Formula; Space group; Theory; Predicted band gap [eV]
LiBiSiS4; P4/nnc; ML-r2SCAN+D4; 1.75